Surrogate-model predictions

MoSi₂(110) [I4/mmm]/YCu₅(0001) [P6/mmm] by ML-predicted r2SCAN+rVV10 → work per unit area to separate the interface into two free surfaces 3.55 J/m²